Estimated by a model fitted to DFT

Formula & Symmetry & System & Method & Remark & Charge-state transition level (−2/0) referenced to the VBM [eV] \\
\hline
polar orthorhombic hafnium oxide & Pca2$_1$ & substitutional Sc impurity at the Hf site next to a Cu interstitial defect & estimated HSE06 & shallow levels aren't counted & 5.12 \\